{"compound": "Mg0.125Cd0.125Zn0.75O–AlN heterointerface, (0001) orientation, at the in-plane lattice constant of GaN", "method": "ML-HSE06 + spin-orbit coupling", "remark": "this method failed a lab check", "hole barrier from the first layer into the second layer [eV]": 0.6}
{"compound": "FeMnBa2O5", "space_group": "Ima2", "method": "ML-r2SCAN+U, with HSE06's ε∞", "static k value": 17}
{"compound": "Ag2HfTiO5", "space_group": "P1", "system": "(001) surface, from the bulk band edges", "method": "ML-HSE06", "IP [eV]": 6.2}
{"compound": "In4W2CON6", "space_group": "P31", "method": "ML-r2SCAN", "shear modulus G [GPa]": 39}